Estimated by a model fitted to DFT

HfO2 (Pca21), C on Hf's site next to Na on Hf's site by surrogate HSE06 => binding energy ((C_Hf–Na_Hf)^{8-} formed from C_Hf^{5-} + Na_Hf^{3-}, > 0 is attractive) -1.33 eV
β-Si3N4, complex formed by aluminum replacing silicon and beryllium at an interstitial site by ML-estimated HSE06 => binding energy ((Al_Si–Be_i)^{1+} formed from Al_Si^{1-} + Be_i^{2+}, > 0 is attractive) 1.71 eV
wurtzite GaN, complex formed by silicon replacing gallium and lithium at an interstitial site by surrogate HSE06 => binding energy (neutral defects, > 0 is attractive) -0.5 eV
cubic InP (F-43m, no. 216), complex formed by potassium replacing indium and fluorine at an interstitial site by ML-HSE06 => binding energy ((K_In–F_i)^{2-} formed from K_In^{1-} + F_i^{1-}, > 0 is attractive) 0.52 eV
c-In2O3, complex formed by calcium replacing indium and zinc replacing indium by ML-estimated HSE06 => binding energy ((Ca_In–Zn_In)^{1+} formed from Ca_In^{0} + Zn_In^{1+}, > 0 is attractive) 1.09 eV
hexagonal GeO2, complex formed by gallium replacing germanium and magnesium replacing germanium by ML-estimated HSE06 => binding energy ((Ga_Ge–Mg_Ge)^{2-} formed from Ga_Ge^{1-} + Mg_Ge^{1-}, > 0 is attractive) -0.17 eV
ordered Hf0.5Zr0.5O2 (Pc, no. 7), complex formed by boron replacing hafnium and the zirconium vacancy, long-range-ordered alloy by surrogate HSE06 => binding energy ((B_Hf–V_Zr)^{1-} formed from B_Hf^{1-} + V_Zr^{0}, > 0 is attractive) 1.05 eV
zinc-blende GaAs (F-43m), Ga on As's site next to interstitial Mn by ML-HSE06 => binding energy (Fermi level in the middle of the gap, > 0 is attractive) 1.59 eV
beta-Ga2O3 (C2/m), Ag on Ga's site next to interstitial Mn by estimated HSE06 => binding energy ((Ag_Ga–Mn_i)^{1+} formed from Ag_Ga^{1-} + Mn_i^{2+}, > 0 is attractive) 2.57 eV
C (Fd-3m), vacancy of C next to interstitial Mn by estimated HSE06 => binding energy ((V_C–Mn_i)^{2+} formed from V_C^{0} + Mn_i^{2+}, > 0 is attractive) 5.93 eV
h-BN (P63/mmc, no. 194), complex formed by carbon replacing nitrogen and indium replacing boron by estimated HSE06 => binding energy ((C_N–In_B)^{2+} formed from C_N^{1+} + In_B^{1+}, > 0 is attractive) 1.5 eV
c-Si, complex formed by substitutional boron and substitutional vanadium by estimated HSE06 => binding energy (Fermi level in the middle of the gap, > 0 is attractive) 0.54 eV